Estimates for ideal, clean interfaces

We ran estimated r2SCAN+rVV10 on Be(0001) on a TiB(210) substrate (remark: this method has passed no lab check, and failed one on pairs that react) and found that its work of separation is 3.58 J/m².

We ran estimated r2SCAN+rVV10 on Pd₅B₂(100) (C2/c)/Pt₆Si₅(001) (P2₁/m) and found that its work of separation is 3.34 J/m².

We ran estimated r2SCAN+rVV10 on F-43m BN(110) on Fdd2 PdF4(110) and found that its work of separation is 1.05 J/m².

We ran estimated r2SCAN+rVV10 on Cu(100) (Fm-3m)/HfS₃(001) (P2₁/m) (remark: this method failed a lab check: work of separation) and found that its work of separation is 1.2 J/m².